Estimated by a model fitted to DFT

Formula & Method & Remark & Interface separation energy [J m⁻²] \\
\hline
MgWO₄(010) [P2/c] on top of SrGd₂O₄(001) [Pnma] & ML-estimated r2SCAN+rVV10 & - & 1.15 \\
Hf₅Si₃(101̄0) [P6₃/mcm] on top of HfGeTe₄(010) [Cmc2₁] & ML-estimated r2SCAN+rVV10 & this method failed a lab check: work of separation & 1.71 \\
I-42m V3S(100) on Fm-3m LaSb(100) & ML-estimated r2SCAN+rVV10 & - & 2.17 \\
Fm-3m Co2MnSi(111) on Cmmm Ta5B6(010) & ML-estimated r2SCAN+rVV10 & - & 5.33 \\
NbTe₂(101̄) [C2/m] on top of KLaO₂(101̄4) [R3̄m] & ML-estimated r2SCAN+rVV10 & this method failed a lab check: work of separation & 0.42 \\
Pm-3m PrHg(110) on Fm-3m BaTe(100) & ML-estimated r2SCAN+rVV10 & this method failed a lab check: work of separation & 0.69 \\
CuSe₂(010) [Pnnm] on top of Ti₃AlC₂(0001) [P6₃/mmc] & ML-estimated r2SCAN+rVV10 & - & 4.11 \\
LiZn(110) [Fd3̄m] on top of Cr(100) [Im3̄m] & ML-estimated r2SCAN+rVV10 & - & 2.03 \\